ML estimates for possibly hypothetical materials

Crystal, Space group, Method, Result
monoclinic Na₃YI₆, C2, ML-r2SCAN+rVV10, effective mass of holes 1.7 m₀
tetragonal Tl₅I₄Br, I4, ML-r2SCAN+rVV10, effective mass of holes 0.5 m₀
triclinic SrMgTi₂Mn₂O₉, P-1, ML-r2SCAN, effective mass of holes 6 m₀
orthorhombic RbAgTeO₄, Pnma, ML-r2SCAN, effective mass of holes 4 m₀
Li2BeF4, Fd-3m, ML-r2SCAN+rVV10, effective mass of holes 6 m₀
monoclinic KEuCr₂O₈, C2/m, ML-r2SCAN, effective mass of holes 10 m₀
K7Ta2Ag2BS11, P-1, "ML-r2SCAN+rVV10, without spin-orbit coupling, averaged at 300 K, over all directions", average hole effective mass 6 m₀
triclinic Zr₄Mo₇O₂₈(SO₄), P1, ML-r2SCAN, effective mass of holes 13 m₀